Compound & Space group & Case & Method & Remark & Result \\
\hline
ZnScSe2 & C2/m & (201) surface & ML-r²SCAN+rVV10 & - & specific surface energy 0.47 J/m² \\
amorphous Si70Sc20Mg10 oxide & - & - & ML-r2SCAN & a learned potential made the glass & form. energy -3.05 eV per atom \\
Dy7RuSe5 & Cmc21 & - & ML-r2SCAN & 4f levels left out & estimated VBM–CBM gap 0.00 eV \\
K6Mg3B2Se6S3 & Ibam & (010) surface & ML-r²SCAN+rVV10 & - & E$_{vac}$ − E$_{VBM}$ 3.99 eV \\
Sr impurity in Co at T = 700 K & - & - & ML-r2SCAN & - & free energy change per solute atom on segregation from the bulk to grain boundaries -1.99 eV \\
monolayer WSSe (S side down) on a Mg(10$\bar{1}$0) electrode & - & - & ML-r²SCAN+rVV10 & - & unrelaxed work of adhesion 0.56 J/m² \\
Sn$_{4}$MnZnO$_{8}$ & P2$_{1}$2$_{1}$2$_{1}$, #19 & - & ML-r²SCAN+U & - & estimated VBM–CBM gap 1.47 eV \\
glassy 32.6Ta$_{2}$O$_{5}$–22.5Al$_{2}$O$_{3}$–37.2MgO–7.8SiO$_{2}$ (mol%) & - & - & ML-r2SCAN & a learned potential made the glass & estimated energy gap including band tails 3.90 eV \\
body-centered cubic Nb(110)/cubic Rb$_{2}$O(111) Schottky contact & - & - & ML-r²SCAN+rVV10 with HSE06 band edges & this method failed a lab check & Φ$_{Bn}$ 2.08 eV \\
glassy Si$_{43}$As$_{8}$Sb$_{13}$Te$_{36}$ & - & - & an ML model of a learned potential & - & density (d) 4.47 g/cm3 \\
AlAs/Al$_{0.1875}$Ga$_{0.8125}$As$_{0.5625}$Sb$_{0.4375}$ heterostructure (substrate: In$_{0.75}$Al$_{0.25}$As(001)) & - & - & ML-HSE06+SOC & this method failed a lab check & valence band offset (AlAs relative to Al$_{0.1875}$Ga$_{0.8125}$As$_{0.5625}$Sb$_{0.4375}$) -0.66 eV \\
SiSn$_{8}$Te$_{17}$PdPb$_{7}$ & P31m, #157 & - & ML-r²SCAN+rVV10 & - & shear modulus of elasticity 15.1 GPa \\
(100) Nb$_{2}$CeCaO$_{8}$ surface & I$\bar{4}$m2, #119 & - & ML-r2SCAN & - & specific surface energy 0.68 J/m² \\
molybdenum sulfide selenide (MoSeS) & R3m, #160 & H interstitial (H$_{\mathrm{i}}$) & ML-HSE06 & further charges may be stable & (+/0) CTL above the VBM 1.02 eV \\
F-terminated diamond(111)–Pt$_{3}$Si interface & - & - & ML-r²SCAN with HSE06 band edges & this method failed a lab check & Φ$_{Bn}$ 1.26 eV \\
(001) Ba$_{6}$Ge$_{2}$Bi surface & Immm, #71 & - & an ML model of the study of adsorption in HSE06 (starting from r²SCAN's structures) & - & HSE06 ΔE$_{ads}$(O) -2.01 eV \\
CdZnTe$_{2}$(001)–ErPt$_{2}$ interface & - & - & ML-r²SCAN with HSE06 band edges & this method failed a lab check; 4f levels left out & Φ$_{Bn}$ 0.51 eV \\
Tb5ZnTe4 & I4/m & - & ML-r²SCAN+rVV10 & 4f levels left out & estimated VBM–CBM gap 0.00 eV \\
β-AlGaO$_{3}$/β-Al$_{0.75}$Ga$_{1.25}$O$_{3}$ heterostructure (substrate: β-Al$_{0.5}$Ga$_{1.5}$O$_{3}$($\bar{2}$01)) & - & - & an ML model of a dielectric-dependent hybrid+SOC & this method failed a lab check & conduction band offset (β-Al$_{0.75}$Ga$_{1.25}$O$_{3}$ relative to β-AlGaO$_{3}$) -0.26 eV \\
Cu$_{2}$Ir$_{2}$Ge & P$\bar{3}$m1, #164 & - & ML-r2SCAN & - & estimated VBM–CBM gap 0.00 eV \\
amorphous Sr64Si31Y5 oxide & - & - & ML-r2SCAN & a learned potential made the glass & form. energy -3.18 eV per atom \\
SiO$_{2}$/HfO$_{2}$ (amorphous, oxide dipole layer with Sr/Be = 75/25) & - & - & ML-r2SCAN & a learned potential made the glass; this method failed a lab check; the HfO2 is largely crystalline & threshold voltage shift -0.956 V \\
BaSr2Np3N8 & R3m & - & ML-r2SCAN & - & average electron effective mass 4.8 mₑ \\
Zn$_{2}$LaBa$_{3}$RbGe$_{3}$O$_{14}$ & P2$_{1}$, #4 & - & ML-r2SCAN & - & estimated VBM–CBM gap 2.09 eV \\
ZnSe(001)–Sc$_{3}$CoC$_{4}$ interface & - & - & ML-r2SCAN & - & interface energy per unit area -0.85 J/m² \\
(121) Mg$_{4}$Au surface & I4/m, #87 & - & ML-r2SCAN & - & work function 3.84 eV \\
Ba$_{2}$SiP$_{2}$ & P2$_{1}$/c, #14 & temperature: 300 & ML-r2SCAN & - & isotopically pure average lattice thermal conductivity at room temperature (r2SCAN, BTE) 2.13 W/m-K \\
glassy Si$_{21}$O$_{79}$ & - & - & ML-r²SCAN+D3 & a learned potential made the glass & estimated band gap excluding tail states 4.94 eV \\
AlN(10$\bar{1}$0)–TaV$_{2}$ interface & - & - & ML-r²SCAN with HSE06 band edges & this method failed a lab check & Φ$_{Bn}$ 2.47 eV \\
Ti$_{3}$ZrC$_{2}$ & R$\bar{3}$m, #166 & - & ML-r2SCAN & - & heat of formation -0.74 eV per atom \\
Sn$_{3}$Ga$_{8}$Ge$_{21}$As$_{32}$ & P4$_{3}$32, #212 & Ge-on-Ga antisite (GeGa), growth conditions giving the lowest defect formation energy & ML-r²SCAN+rVV10 with HSE06 band edges & further charges may be stable & midgap formation energy 0.37 eV \\
Ca2TaNbO6 & P21/m & (12-1) surface & ML-r2SCAN & - & specific surface energy 1.26 J/m² \\